Machine-learning estimates, not calculations

Formula & Functional & Work of separation [J/m²] \\
\hline
Fd-3m YRh2(111) on P4/mmm CoPt(100) & ML-predicted r2SCAN+rVV10 & 3.9 \\
film of W(100) (Pm-3n) on V3Sb(100) (Pm-3n) & ML-predicted r2SCAN+rVV10 & 6 \\